rhombohedral Ba₃CrS₆U [R3̄c] / ML-HSE06 hybrid DFT / predicted band-gap energy: 2.03 eV
triclinic C₁₈H₃₀Br₂N₆O₈ [P1̄] / ML-HSE06 hybrid DFT / predicted band-gap energy: 3.91 eV
rhombohedral O₈PtZr₄ [R3̄m] / ML-HSE06 hybrid DFT / predicted band-gap energy: 0.92 eV
tetragonal IrS₄Y₅ [I4/mmm] / ML-HSE06 hybrid DFT / predicted band-gap energy: 0.00 eV
monoclinic O₃₂SnSr₂₃Ta₄ [Cm] / ML-HSE06 hybrid DFT / predicted band-gap energy: 1.18 eV
triclinic Li₆O₉Y₄ [P1̄] / ML-HSE06 hybrid DFT / predicted band-gap energy: 5.80 eV
trigonal NO₂₈Si₃₀Tl [P3] / ML-HSE06 hybrid DFT / predicted band-gap energy: 2.33 eV
tetragonal Be₂CaN₂ [I4/mcm] / ML-GW (G₀W₀@r2SCAN) / predicted band-gap energy: 4.15 eV
H4FeVMo2O12 [P-1] / ML-HSE06 hybrid DFT / predicted band-gap energy: 3.74 eV
monoclinic Cl₂I₄K₂Ti [C2/m] / ML-HSE06 hybrid DFT / predicted band-gap energy: 1.60 eV
monoclinic As₇Si₁₁ [P2/m] / ML-G0W0 with spin-orbit coupling / predicted band-gap energy: 1.66 eV
monoclinic AsBe₂Cs₃Te₂ [C2/m] / ML-HSEsol / predicted band-gap energy: 2.53 eV
KZnCrB2S6 [C2] / ML-HSE06 hybrid DFT / predicted band-gap energy: 2.75 eV
Ba2SrAs6P3 [C2/m] / ML-HSE06 hybrid DFT / predicted band-gap energy: 0.00 eV
cubic CrRhTiZn [F4̄3m] / ML-HSE06 hybrid DFT / predicted band-gap energy: 0.18 eV
monoclinic LaMg₂O₅Sc [P2₁/c] / ML-HSE06 hybrid DFT / predicted band-gap energy: 5.38 eV
Ca4Mg3Si3Sn5O23 [P1] / ML-HSE06 hybrid DFT / predicted band-gap energy: 4.79 eV
tetragonal Ba₂BrO₇RuSi₂ [P4bm] / ML-HSE06 hybrid DFT / predicted band-gap energy: 2.73 eV
ZnZrN2 [Pmc21] / ML-HSE06 hybrid DFT / predicted band-gap energy: 3.17 eV
orthorhombic Nb₂O₆Sr [Pbam] / ML-GW (G₀W₀@r2SCAN) / predicted band-gap energy: 4.53 eV
tetragonal AcIRb [P4/nmm] / ML-HSE06+D3 / predicted band-gap energy: 0.00 eV
Rb2Sr3Zn3P4H4 [P21] / ML-DD-r2SCANH with spin-orbit coupling / predicted band-gap energy: 2.29 eV
Ra2P2Se3S3 [P21/c] / ML-HSE06 hybrid DFT / predicted band-gap energy: 3.15 eV
CoTiS3 [P21/m] / ML-HSE06+D3 / predicted band-gap energy: 0.55 eV
Ge5TeO4 [C2/m] / ML-HSEsol / predicted band-gap energy: 0.16 eV
Tl2GeBr5 [P4/mmm] / ML-HSE06 hybrid DFT / predicted band-gap energy: 1.28 eV
Sr3Y4O9 [R3] / ML-DD-RSH-CAM with spin-orbit coupling / predicted band-gap energy: 6.62 eV
triclinic C₇H₇Cl₂CuNO [P1̄] / ML-HSE06 hybrid DFT / predicted band-gap energy: 3.12 eV
monoclinic BaPb₅S₆ [C2/m] / ML-HSE06 hybrid DFT / predicted band-gap energy: 1.57 eV
orthorhombic Al₂O₆W [P2₁2₁2] / ML-HSE06 hybrid DFT / predicted band-gap energy: 4.22 eV
trigonal Mn₂S₆Zr [P3̄m1] / ML-HSE06 hybrid DFT / predicted band-gap energy: 0.66 eV
triclinic ordered NiI₀.₅Br₂.₅ [P1] / ML-HSE06 hybrid DFT / predicted band-gap energy: 1.20 eV